Estimated by a model fitted to DFT

Crystal & Method & Remark & Work of separation [J/m²] \\
\hline
film of YSi2 (001) (I4_1/amd) on RuB2 (110) (Pmmn) & estimated r2SCAN+rVV10 & - & 2.62 \\
film of CaTe (100) (Fm-3m) on ZrS2 (0001) (P-3m1) & estimated r2SCAN+rVV10 & - & 0.34 \\
R-3 MnTiO3(01-12) on R-3m B6O(01-12) & estimated r2SCAN+rVV10 & - & 2.68 \\
film of ScS (100) (Fm-3m) on Ta2Si (112) (I4/mcm) & estimated r2SCAN+rVV10 & - & 1.9 \\
Pnma MoGe2(101) on Immm V3B4(001) & estimated r2SCAN+rVV10 & - & 4.11 \\
Fm-3m Ir(100) on Im-3m W(100) & estimated r2SCAN+rVV10 & - & 6.64 \\
film of Hf3Si2 (100) (P4/mbm) on W (110) (Im-3m) & estimated r2SCAN+rVV10 & - & 4.58 \\
V (110) on a TaB (101) (CrB type) substrate & estimated r2SCAN+rVV10 & this method has passed no lab check, and failed one on pairs that react & 4.74 \\
film of TiAl (101) (P4/mmm) on Zr2InN (0001) (P6_3/mmc) & estimated r2SCAN+rVV10 & - & 3.85 \\
P63/mmc Sm(0001) on P63/mmc InSe(0001) & estimated r2SCAN+rVV10 & this method failed a lab check: work of separation & 2.07 \\
film of InGaP2 (001) (P-4m2) [zincblende (100)] on IrP3 (100) (Im-3) & estimated r2SCAN+rVV10 & - & 1.5 \\
film of Na2PtO2 (001) (Immm) on RuAl2 (001) (Fddd) & estimated r2SCAN+rVV10 & - & 0.97 \\
film of Pt (100) (Fm-3m) on YSi2 (101) (I4_1/amd) & estimated r2SCAN+rVV10 & - & 4.83 \\
Pm-3m TlBr(110) on Pbam Ca2SnO4(101) & estimated r2SCAN+rVV10 & - & 0.72 \\
P63/mcm Zr5Si3(10-10) on Cmcm HfSi2(021) & estimated r2SCAN+rVV10 & - & 3.36 \\
film of Ti3Ge (101) (I-4) on Co (0001) (P6_3/mmc) & estimated r2SCAN+rVV10 & - & 3.93 \\
film of YGa2 (10-11) (P6/mmm) on FePt (001) (P4/mmm) & estimated r2SCAN+rVV10 & - & 3.58 \\
film of CaTe (100) (Fm-3m) on KCl (110) (Fm-3m) & estimated r2SCAN+rVV10 & - & 0.34 \\
film of CsCl (110) (Pm-3m) on InGaP2 (100) (P-4m2) [zincblende (110)] & estimated r2SCAN+rVV10 & - & 0.42 \\
film of MnAl (001) (P4/mmm) on SrTl (110) (Pm-3m) & estimated r2SCAN+rVV10 & - & 1.82 \\
Li (110) on a Ga-terminated Ti2GaC (0001) (211 MAX type) substrate & estimated r2SCAN+rVV10 & this method has passed no lab check, and failed one on pairs that react & 2.04 \\
R3m Ga3PO7(11-20) on F-43m BeTe(110) & estimated r2SCAN+rVV10 & - & 1.28 \\
film of Gd2BiO2 (001) (I4/mmm) on MnSb (10-10) (P6_3/mmc) & estimated r2SCAN+rVV10 & - & 1.88 \\
film of ThIr5 (11-21) (P6/mmm) on Ti2InN (0001) (P6_3/mmc) & estimated r2SCAN+rVV10 & - & 5.5 \\